Machine-learning estimates, not calculations

Calculations on V-terminated A15-type V₃Si(001) covered by Pb(001) with estimated r²SCAN+rVV10 (remark: this method has passed no lab check, and failed one on pairs that react) yield an ideal work of separation (W_sep) of 2.03 J/m2.